Predictions of a model fitted to DFT for real and hypothetical materials

ML-r2SCAN on a learned potential's paths run on InTi4N5 [P2/m], N migration by the vacancy mechanism, path: the easiest finished: migration barrier = 2.22 eV
ML-r2SCAN+rVV10 run on monolayer h-BN on Tl(0001) finished: unrelaxed work of separation = 0.28 J/m²
ML-r²SCAN run on La2NbSi4Ir3Rh [P-4m2, tetragonal] finished: bulk modulus = 162 GPa
ML-r2SCAN+rVV10 run on a-Se-Sb-Ga-Te (35 at.% Sb, 17 at.% Ga and 11 at.% Te, balance Se) (remark: a learned potential made the glass) finished: Young's modulus = 27.0 GPa